{"formula": "Sr2CdCu2Cl8", "sg": "C2", "xc": "ML-DFT (r2SCAN)", "optical dielectric constant": 3.37}
{"formula": "Au3Zn–c-BN(110) interface", "xc": "ML-r2SCAN with HSE06 band edges", "remark": "this method failed a lab check", "Schottky barrier to the conduction band [eV]": 2.26}
{"formula": "monoclinic Ca4SnSe5", "sg": "C2/m, monoclinic", "xc": "ML-r2SCAN+rVV10", "remark": "without LO-TO splitting", "highest phonon wavenumber at q = 0 (without LO–TO splitting) [cm-1]": 221}
{"formula": "melt-quenched amorphous TiO2–GeO2–Al2O3 (70.1 mol% TiO2, 26.8 mol% GeO2, 3.1 mol% Al2O3)", "xc": "ML-r2SCAN with HSE06's shift", "remark": "a learned potential made the glass; this method failed a lab check", "predicted E_Tauc [eV]": 4.19}